Values estimated by a neural network for materials that may not exist

cubic CaSe [Fm-3m], As-on-Se substitution (AsSe)
functional: ML-HSE06 hybrid DFT
remark: further charges may be stable
(0/−1) acceptor level above the valence band: 1.07 eV

a-SiO<sub>2</sub>–P<sub>2</sub>O<sub>5</sub>–Na<sub>2</sub>O–Ta<sub>2</sub>O<sub>5</sub> (69.3 mol% SiO<sub>2</sub>, 13.1 mol% P<sub>2</sub>O<sub>5</sub>, 13.1 mol% Na<sub>2</sub>O, 4.6 mol% Ta<sub>2</sub>O<sub>5</sub>)
functional: ML-r²SCAN with HSE06's shift
remark: a learned potential made the glass; this method failed a lab check
predicted band gap energy by the Tauc method: 5.81 eV